Crystal	Space group	Case	Functional	Remark	Result
Ta₁₅N₁₆	C2/m, no. 12	(5 1 1̄)-oriented surface	ML-r2SCAN	-	surface formation energy 1.72 J/m^2
VAg₂LiS₄	I4̄, no. 82	-	ML-r2SCAN+rVV10	-	enthalpy of formation -0.71 eV per atom
Ag₅ScO	I4̄m2, no. 119	-	ML-r2SCAN	-	estimated band gap 0.00 eV
amorphous Si26Te65Se9	-	-	ML-r2SCAN with HSE06's shift	a learned potential made the glass; this method failed a lab check	estimated optical gap E_opt from Tauc extrapolation 1.03 eV
HfZr6Bi2	P-62m	-	ML-r2SCAN	-	compression modulus 99 GPa
C₉H₉N₅O₃	Cc, no. 9	-	ML-HSE06	-	estimated band gap 3.47 eV
rhombohedral CaPtF₆(011̄2)/trigonal BaMg₂Sb₂(101̄1) stack	-	-	ML-r2SCAN+rVV10 with HSE06 band edges	-	valence band offset ΔE_v (positive if lower in the substrate) -3.91 eV
SiC(110) (F4̄3m)/hexagonal WS₂(0001) stack	-	-	ML-r2SCAN+rVV10 with HSE06 band edges	-	valence band offset ΔE_v (positive if lower in the substrate) -1.09 eV
CdK₃Cs₃Cl₈	R3̄m, no. 166	-	ML-r2SCAN+rVV10	-	effective mass of holes 10.3 m₀
monolayer MoSe2 on Cu(111)	-	-	ML-r2SCAN+rVV10	-	ideal work of separation (unrelaxed) 0.91 J/m^2
TiN(001) on Nb2O5(110) (B-type pentoxide structure)	-	-	ML-r2SCAN+rVV10 with HSE06 band edges	-	n-type Schottky barrier 0.55 eV
Mn8O10Cl3	P1	-	ML-r2SCAN+U	-	enthalpy of formation -1.88 eV per atom
1L-Sb₂Te₃ in contact with Pd(110)	-	-	ML-r2SCAN+rVV10 with HSE06 band edges	this method failed a lab check	n-type Schottky barrier 0.07 eV
Au₂CuSbTe₄	I4̄2m, no. 121	-	ML-r2SCAN+rVV10	-	enthalpy of formation 0.03 eV per atom
YCsGeS₃	P2₁/m, no. 11	-	ML-r2SCAN+rVV10	-	compression modulus 32.9 GPa
La₁₁GaCa₈Te₂₄Se₂	P4̄, no. 81	-	ML-r2SCAN	-	compression modulus 41.5 GPa
rhombohedral PrAlO₃(112̄0)/rhombohedral NiS(112̄0)	-	-	ML-r2SCAN+rVV10	this method failed a lab check	work of separation W_sep 1.03 J/m^2
Ag₈Ti₃Lu₆	P3̄1m, no. 162	-	ML-r2SCAN	-	enthalpy of formation -0.14 eV per atom
Zn₆Ag₅Pd	Immm, no. 71	-	ML-r2SCAN	-	compression modulus 116 GPa
a-C:H (29 at.% H, mass density 2.308 g cm⁻³)	-	-	ML-r2SCAN+rVV10	a learned potential made the glass	Young's modulus 295 GPa
carbon (C)	P6₃/mmc, no. 194	single cobalt impurity atom	ML-r2SCAN+rVV10	-	E_sol relative to the pure solute element 5.32 eV
Ga₃Pt₄La₂P	P4̄m2, no. 115	-	ML-r2SCAN	-	enthalpy of formation -1.09 eV per atom
amorphous SiO2/HfO2 with an oxide layer of 75% Ag and 25% Ti	-	-	ML-r2SCAN	a learned potential made the glass; this method failed a lab check; the HfO2 is largely crystalline	threshold voltage shift -0.859 V
a-Sn-Al-Nb-Si-O (cation ratio Sn:Al:Nb:Si = 48:25:17:10)	-	-	ML-r2SCAN	a learned potential made the glass	static relative permittivity ε_r 12.9
Ir(111) on top of Ti-terminated Ti₂AlN(0001)	-	-	ML-r2SCAN+rVV10	this method failed a lab check	work of separation W_sep 6.58 J/m^2
amorphous Sb66Mg14W12Ga8 oxide	-	-	ML-r2SCAN with HSE06's shift	a learned potential made the glass; this method failed a lab check	estimated optical gap E_opt from Tauc extrapolation 3.46 eV
amorphous gallium-arsenic-antimony (19 at.% Ga, 18 at.% As and 63 at.% Sb)	-	-	an ML model of a learned potential	-	volumetric mass density 5.58 g/cm³
Ni(111) on top of Ti-terminated CaTiO₃(010)	-	-	ML-r2SCAN+rVV10 with HSE06 band edges	-	n-type Schottky barrier 0.57 eV
gallium monoxide (GaO)	I4/mcm, no. 140	(1 1 2)-oriented surface	ML-r2SCAN+rVV10	-	ionization potential 5.54 eV
RhLaTe	F4̄3m, no. 216	(1 1 0)-oriented surface	ML-r2SCAN	-	ionization potential 3.19 eV
Pb₅Pd₈HgNa	R3̄m, no. 166	-	ML-r2SCAN	-	compression modulus 91 GPa
largely disordered Ca₃Al–a-Al₂O₃ interface, with 7 interfacial O atoms per nm²	-	-	ML-r2SCAN	a learned potential made the glass; this method failed a lab check	effective work function (EWF) 3.13 eV